Machine-learning estimates, not calculations

According to ML-predicted r2SCAN+rVV10, Fd-3m ScNi2(100) on Fm-3m ThGe(100) has a W<sub>sep</sub> of 2.7 J/m^2. At the ML-predicted r2SCAN+rVV10 level, Pm-3m Pd3Sn(100) on P-421m BaTe3(100) (remark: this method failed a lab check: work of separation) shows a W<sub>sep</sub> of 2.1 J/m^2. At the ML-predicted r2SCAN+rVV10 level, the Sc-ended ScB<sub>2</sub>(0001) (aluminium diboride structure)/Nb(110) interface (remark: this method has passed no lab check, and failed one on pairs that react) shows a W<sub>sep</sub> of 3.3 J/m^2. At the ML-predicted r2SCAN+rVV10 level, the HfSi(210) (FeB structure)/AgMg(110) interface (remark: this method has passed no lab check, and failed one on pairs that react) shows a W<sub>sep</sub> of 2.1 J/m^2. At the ML-predicted r2SCAN+rVV10 level, RuO<sub>2</sub>(101) grown on TaB<sub>2</sub>(0001) shows a W<sub>sep</sub> of 5 J/m^2. According to ML-predicted r2SCAN+rVV10, ZrW<sub>2</sub>(110) grown on Pt<sub>5</sub>Se<sub>4</sub>(001) has a W<sub>sep</sub> of 3.2 J/m^2. According to ML-predicted r2SCAN+rVV10, LaCd(100) grown on Cu<sub>3</sub>VSe<sub>4</sub>(100) (remark: this method failed a lab check: work of separation) has a W<sub>sep</sub> of 2.3 J/m^2. At the ML-predicted r2SCAN+rVV10 level, Pnma MoGe2(001) on I41/amd TbPO4(100) (remark: this method failed a lab check: work of separation) shows a W<sub>sep</sub> of 1.1 J/m^2. According to ML-predicted r2SCAN+rVV10, Ni<sub>3</sub>P(100) grown on rhombohedral GeTe(11-20) (remark: this method failed a lab check: work of separation) has a W<sub>sep</sub> of 1.9 J/m^2. At the ML-predicted r2SCAN+rVV10 level, Pnnm CrB4(101) on P63/mmc TaS2(0001) shows a W<sub>sep</sub> of 1.6 J/m^2. According to ML-predicted r2SCAN+rVV10, Im-3m Fe(110) on P63/mmc Nb4AlC3(0001) has a W<sub>sep</sub> of 4.9 J/m^2. According to ML-predicted r2SCAN+rVV10, W<sub>5</sub>Si<sub>3</sub>(110) grown on Mo<sub>3</sub>Ge(110) has a W<sub>sep</sub> of 5.4 J/m^2.